Approximate values: calculated results with some random noise added.

Question: For a vertical LaOCl/HfS2 heterostructure of monolayers, what is the electron barrier from the lower sheet into the upper in approximate r²SCAN+rVV10 with HSE06 band edges? Answer: about 2.81 eV.
For the electron barrier from the lower sheet into the upper of GeSe on HgI2, approximate r²SCAN+rVV10 with HSE06 band edges yields about 0.60 eV.
For a vertical HfSe2/MoSi2N4 heterostructure of monolayers, the electron barrier from the lower sheet into the upper expected from approximate r²SCAN+rVV10 with HSE06 band edges is about -0.70 eV.
For a vertical Bi2Te3/ZrS2 heterostructure of monolayers, approximate r²SCAN+rVV10 with HSE06 band edges gives the electron barrier from the lower sheet into the upper as about -0.56 eV.
In this work, the electron barrier from the lower sheet into the upper for a vertical MoSeTe/Mo0.5W0.5S2 heterostructure of monolayers at the approximate r²SCAN+rVV10 with HSE06 band edges level is about 0.6 eV.
As for a vertical MoS2/PdSe2 heterostructure of monolayers, the electron barrier from the lower sheet into the upper with approximate r²SCAN+rVV10 with HSE06 band edges comes out at about 0.06 eV.
The approximate r²SCAN+rVV10 with HSE06 band edges result for the electron barrier from the lower sheet into the upper of Mg(OH)2 on MoSi2N4 is 2.6 eV.
The approximate r²SCAN+rVV10 with HSE06 band edges data give the electron barrier from the lower sheet into the upper for BN on Mo0.5W0.5Se2 as 2.9 eV.
When GaS on BiTeBr is treated with approximate r²SCAN+rVV10 with HSE06 band edges, the electron barrier from the lower sheet into the upper is 1.88 eV.
In approximate r²SCAN+rVV10 with HSE06 band edges, the electron barrier from the lower sheet into the upper associated with ZrSSe on WS2 is -1.1 eV.
Next is GaS on Mo0.25W0.75Se2, where approximate r²SCAN+rVV10 with HSE06 band edges puts the electron barrier from the lower sheet into the upper at about 0.01 eV.
Q: What is the approximate r²SCAN+rVV10 with HSE06 band edges electron barrier from the lower sheet into the upper for a vertical MoSe2/HfNBr heterostructure of monolayers? A: about 0.09 eV.
Here the electron barrier from the lower sheet into the upper for MgBr2 on PtTe2 is given by approximate r²SCAN+rVV10 with HSE06 band edges as about 2.4 eV.
The value we adopt for the approximate r²SCAN+rVV10 with HSE06 band edges electron barrier from the lower sheet into the upper of Mo0.25W0.75S2 on MoTe2 is about -0.26 eV.
The predicted electron barrier from the lower sheet into the upper for a vertical phosphorene/ZrNI heterostructure of monolayers, using approximate r²SCAN+rVV10 with HSE06 band edges, is -0.17 eV.
Note that the approximate r²SCAN+rVV10 with HSE06 band edges electron barrier from the lower sheet into the upper for a vertical LaOBr/ZrNCl heterostructure of monolayers is about 2.46 eV.
Using approximate r²SCAN+rVV10 with HSE06 band edges, we find that the electron barrier from the lower sheet into the upper for a vertical Sb2Te2Se/In2Se3-tet heterostructure of monolayers is about -0.27 eV.
For the electron barrier from the lower sheet into the upper for Mo0.75W0.25S2 on WTeSe, the approximate r²SCAN+rVV10 with HSE06 band edges value is -0.3 eV.
